amorphous C52Si48 oxide / ML-r2SCAN+rVV10 (remark: a learned potential made the glass) / Young's modulus 44 GPa
melt-quenched amorphous Zr–Ir–Sr–P (64 at.% Zr, 13 at.% Ir, 3 at.% Sr and 20 at.% P) / ML-r²SCAN (remark: a learned potential made the glass; the modulus is about 15% above a fully relaxed glass's) / Young's modulus 106 GPa
amorphous Ge71N10H19 at 2.211 g/cm³ / ML-r2SCAN+rVV10 (remark: a learned potential made the glass) / Young's modulus 88 GPa
glassy SrKMgAlOx (Sr:K:Mg:Al = 48:30:12:10) / ML-r2SCAN+rVV10 (remark: a learned potential made the glass) / Young's modulus 47 GPa